Surrogate-model predictions

According to ML-estimated r2SCAN+rVV10, BaSiF6(11-20) (R-3m) covered by TbVO4(100) (I41/amd) has an interface separation energy of 0.48 J/m^2.
According to ML-estimated r2SCAN+rVV10, Rb2HgO2(101) (I4/mmm) covered by Pt(110) (Fm-3m) (remark: this method failed a lab check: work of separation) has an interface separation energy of 1.19 J/m^2.
According to ML-estimated r2SCAN+rVV10, Co(0001) (P63/mmc) covered by NbN(100) (Fm-3m) has an interface separation energy of 2.88 J/m^2.
According to ML-estimated r2SCAN+rVV10, Pt2Si(100) (I4/mmm) covered by Ti2InN(0001) (P63/mmc) has an interface separation energy of 4.82 J/m^2.
According to ML-estimated r2SCAN+rVV10, Pb2ZrTiO6(110) (I4mm) [perovskite (100)] covered by Al(110) (Fm-3m) (remark: this method failed a lab check: work of separation) has an interface separation energy of 1.55 J/m^2.
At the ML-estimated r2SCAN+rVV10 level, YB12(100) (Fm-3m) covered by YIr2(100) (Fd-3m) shows an interface separation energy of 4.4 J/m^2.
At the ML-estimated r2SCAN+rVV10 level, LaPt2(111) (Fd-3m) covered by SmRh(110) (Pm-3m) shows an interface separation energy of 2.62 J/m^2.
At the ML-estimated r2SCAN+rVV10 level, P63/mmc PtSn(10-11) on Im-3m Mo(111) shows an interface separation energy of 4 J/m^2.
According to ML-estimated r2SCAN+rVV10, RbI(100) (Fm-3m) covered by Ta5B6(010) (Cmmm) (remark: this method failed a lab check: work of separation) has an interface separation energy of 0.41 J/m^2.
According to ML-estimated r2SCAN+rVV10, Al(111) in contact with Bi2O3(010) (bismite structure) (remark: this method failed a lab check: a work of adhesion's change between two substrates) has a work of interfacial separation per unit area of 0.97 J/m^2.
At the ML-estimated r2SCAN+rVV10 level, WC(10-10) (P-6m2) covered by YbIn(100) (Pm-3m) shows an interface separation energy of 3.12 J/m^2.
According to ML-estimated r2SCAN+rVV10, PrMg2(111) (Fd-3m) covered by RuAl(100) (Pm-3m) has an interface separation energy of 4.36 J/m^2.
According to ML-estimated r2SCAN+rVV10, AgMg(110) in contact with MoC(10−10) (tungsten carbide structure) (remark: this method has passed no lab check, and failed one on pairs that react) has a work of interfacial separation per unit area of 2.64 J/m^2.
At the ML-estimated r2SCAN+rVV10 level, HfTe5(010) (Cmcm) covered by Nb4O5(101) (P42/nmc) shows an interface separation energy of 1.04 J/m^2.
According to ML-estimated r2SCAN+rVV10, Fm-3m TiN(100) on Pnma Cr3C2(001) has an interface separation energy of 2.83 J/m^2.
According to ML-estimated r2SCAN+rVV10, NaH(100) (Fm-3m) covered by HfN(100) (Fm-3m) (remark: this method failed a lab check: work of separation) has an interface separation energy of 0.62 J/m^2.